CoInGa$_2$O$_6$ in Fm$\bar{3}$m, No. 225; ML-r2SCAN+U; bulk modulus 224 GPa